Estimates, from a fitted model

For each compound: ML-estimated electrical resistivity [μΩ cm]; ML-estimated melting point [K]; ML-estimated bulk modulus [GPa]
Ca0.1Ce0.9 | 123 849 21
HfCoSi | 165 2129 180
SrCeCo2As3 | 131 1590 74
HfSb2Rh | 81 1665 120
TmGeRu3 | 110 1931 190
Cr2CuS3.95Se0.05 (Fd-3m, cubic) | 693 1479 100
PtGeGa | 50 996 140
NiMoP0.98As0.02 | 139 1680 230
In3Ni2B1.6Ga0.4N2.92 | 49.9 1246 120
P63/mmc Li2ScPt | 22.9 1324 74
ErAl2Ni5 | 32.0 1543 150
PtB2 | 45.2 1660 270
SmPt3Ge | 125 1678 150
GeP2Pd | 96 1016 110
YNi10V2 | 41.9 1578 180
YAl7 | 22.6 1197 77